Learned estimates of DFT results for known or invented materials (not calculations)

Calculations on a neutral Mg vacancy in Ba2MgGa in Amm2 (Mg-rich) with ML-DFT (r2SCAN) yield a defect formation enthalpy ΔH_f of 0.53 eV. With an ML model of a dielectric-dependent hybrid+SOC, we obtain for the NaTa0.25Sb0.75O3/PbTi0.5Ge0.5O3 heterojunction, strained to LaAl0.75Sc0.25O3 (001) (remark: this method failed a lab check) a valence band offset E_v(NaTa0.25Sb0.75O3) − E_v(PbTi0.5Ge0.5O3) of -1.86 eV.